{"compound": "cubic Hf6Al2O", "space_group": "Fm-3m", "system": "migration of the O vacancy, path: the easiest", "method": "ML-r²SCAN on a learned potential's paths", "Em [eV]": 2.80}
{"compound": "tetragonal Pb4ZrHf3O12", "space_group": "I4mm", "system": "migration of the O vacancy, ion charge: -2, path: the easiest", "method": "ML-HSE06 on a learned potential's paths", "Em [eV]": 0.61}
{"compound": "monoclinic Ba3HfBe2Pt6O19", "space_group": "C2/c", "method": "ML-r2SCAN meta-GGA", "orientation-averaged linear expansion coefficient α(300 K) [10⁻⁶/K]": 5.3}
{"compound": "triclinic KMnCd2H4O8", "space_group": "P-1", "method": "ML-r2SCAN meta-GGA", "εs": 8.5}